These calculated values have been blurred a little, so none is exact

compound; space group; system; method; remark; depth of the -2/-3 level below the CBM [eV]
h-BN; P63/mmc; B_N-C_N pair; approximate HSE06; B_N–C_N(-3) may not be converged; 0.11